Predictions of a model fitted to DFT for possibly hypothetical materials.

- glassy Ge37.3O38.9N23.8: ML-r2SCAN+rVV10 (remark: a learned potential made the glass) volumetric mass density 4.39 g/cm3
- Pd(111) on ReO3(110) (rhenium trioxide structure): ML-r2SCAN+rVV10 (remark: this method failed a lab check) interfacial cleavage energy 0.73 J/m2
- amorphous Si52Ni48 oxynitride with 23% N: ML-DFT (r2SCAN) (remark: a learned potential made the glass) static dielectric constant ε0 7.8
- I41/amd YSi2(103) on R3m MoS2(0001): ML-r2SCAN+rVV10 with HSE06 band edges (remark: this method failed a lab check) ΦBn 0.35 eV
- NiTe2/single-layer phosphorene contact: ML-r2SCAN+rVV10 unrelaxed work of separation W_sep 0.34 J/m2
- Na2ZrUO6 in P-1, No. 2: ML-DFT (r2SCAN) static k value 18.4
- amorphous As28Ge16Te56: an ML model of a learned potential volumetric mass density 5.22 g/cm3
- Zr3InS(010) surface in Cmcm, No. 63: ML-DFT (r2SCAN) work function 3.81 eV
- In0.125Al0.875P/In0.25Al0.625Ga0.125As0.375Sb0.625 on GaAs(001): ML-HSE06 + spin-orbit coupling (remark: this method failed a lab check) VBM of In0.125Al0.875P relative to In0.25Al0.625Ga0.125As0.375Sb0.625 -1.48 eV
- SrScO in P2/m, No. 10: ML-DFT (PBEsol) estimated electronic band gap 0.00 eV
- amorphous As28Ag39Se33: ML-r2SCAN with HSE06's shift (remark: a learned potential made the glass; this method failed a lab check) estimated Tauc gap energy ET 0.75 eV
- amorphous In80Sb14Hf6 oxide: ML-r2SCAN+rVV10 (remark: a learned potential made the glass) volumetric mass density 6.96 g/cm3
- HgCd2S3 in Cc, No. 9, interstitial H (H_i), in the growth that favours it most: ML-r2SCAN+rVV10 with HSE06 band edges (remark: further charges may be stable) formation energy with the Fermi level at midgap 0.85 eV
- Be4ZnCd3Te8 in I-42d: ML-DFT (r2SCAN) ε∞ (r2SCAN) 7.28
- monolayer h-BN on TiN(100): ML-r2SCAN+rVV10 unrelaxed work of separation W_sep 0.41 J/m2
- Li2Mn7(110) surface in Pbcm, No. 57: ML-DFT (r2SCAN) work function 3.44 eV
- Mg28CdHg3Te32 in C2/m, No. 12, interstitial Mg (Mg_i) diffusion, ion charge: 2, path: the easiest: ML-HSE06 on a learned potential's paths migration barrier Em 0.89 eV
- Ag2CdGeTeSe3 in Cm, No. 8, O substituting for Te (O_Te): ML-hybrid DFT (HSE06) (remark: further charges may be stable) (+1/0) donor level above the valence band 0.01 eV
- junction between GaP and InAsP (68.75% P), pseudomorphic on InP(001): ML-HSE06 + spin-orbit coupling (remark: this method failed a lab check) VBM of GaP relative to InAs0.3125P0.6875 0.18 eV
- Ba6PdSe5 in C2/m, No. 12, at 300 K: ML-r2SCAN+rVV10 lattice thermal conductivity without isotope scattering 4.6 W m⁻¹ K⁻¹
- La2AuSb(010) surface in Cmcm, No. 63: ML-r2SCAN+rVV10 work function 3.79 eV
- Pb5W2Ti3O15 in Cm: ML-DFT (r2SCAN) estimated electronic band gap 0.09 eV
- RbNaMnO2 in Cccm: ML-r2SCAN+U formation energy from the elements -1.68 eV/atom
- glassy Si27.8Mg11.4O48.7N12.2: ML-hybrid DFT (HSE06) (remark: a learned potential made the glass) estimated bandgap with tail states 4.57 eV